Properties predicted by machine learning (not calculations).

Crystal	Symmetry	System	Functional	Remark	Defect formation energy at mid-gap [eV]
Ga4GeO8	#12	point defect Mg_Ga, in the growth that favours it most	ML-r2SCAN with HSE06 band edges	further charges may be stable	0.97